According to ML-r²SCAN, the (10-1) surface of Ga2S3 [C2] has a surface energy of 0.46 J/m².